Estimates for ideal, clean interfaces

C2/c Bi2Se3O10(11-1) on P42/mnm MnO2(100)
functional: ML-predicted r²SCAN+rVV10
work of separation: 0.76 J/m²

Al3Sc(111) on LiCl(001) (rock salt structure)
functional: ML-predicted r²SCAN+rVV10
remark: this method failed a lab check: a work of adhesion's change between two substrates
work of separation: 0.33 J/m²